Q: What does ML-r²SCAN+rVV10 give for Cr₃As₅Pt₂S₁₀O₁₀ (#12)?
A: The B/G is 1.83.

Task: estimate the ML-r2SCAN result for Co4GeS8 (P-1).
Answer: B/G 1.46

Q: What does ML-r2SCAN give for Ho₃AuN (#140)?
A: The B/G is 2.01.

Task: estimate the ML-r2SCAN result for BaCoPd₂ (#123).
Answer: B/G 2.84

Q: What does ML-r2SCAN give for Ta2Ag9Ni (P4/mmm)?
A: The B/G is 3.18.

Q: What does ML-r2SCAN give for Sc3Mg3Pd2Au (P-62m)?
A: The B/G is 5.22.

Q: What does ML-r2SCAN give for AlPt₂ (#227)?
A: The B/G is 2.82.

Task: estimate the ML-r2SCAN result for SrCaInRuO₆ (#176).
Answer: B/G 2.22

Task: estimate the ML-r²SCAN+rVV10 result for Ga₂SeS₂ (#2).
Answer: B/G 1.53

Q: What does ML-r2SCAN give for Ba4Rh3Ag (Pmm2)?
A: The B/G is 2.58.

Task: estimate the ML-r2SCAN result for Ti₅Ga₃Ge₄N₂ (#72).
Answer: B/G 1.79

Task: estimate the ML-r2SCAN result for Sr₂ONi (#123).
Answer: B/G 1.70